Estimates, from a fitted model

Columns: ML-estimated fundamental band gap [eV]; ML-estimated enthalpy of formation ΔH_f [eV/atom]; ML-estimated total thermal conductivity [W/mK]; ML-estimated melting point [K]; ML-estimated Debye temperature [K]
Na₂Si₄Ni₃S₁₂: 1.73 -0.85 2.1 1185 284
Ba₂ScGaTe₄.₉₈Se₀.₀₂: 0.97 -1.42 0.70 1376 181
Ba2YCu4.42Tl0.58S6: 1.78 -1.26 0.60 1357 270
NiC₁.₉Ta₀.₁N₂: 1.98 0.26 5.5 770 299
Rb₄CaNi₃F₁₂: 5.29 -2.88 2.4 1331 390
RbYAg₆S₅: 1.51 -0.71 0.36 1271 195
Na₃In₃Si₆MoO₂₀: 3.03 -2.62 3.9 1647 549
EuMg₂Sb₁.₇P₀.₃: 0.80 -0.92 3.4 1499 256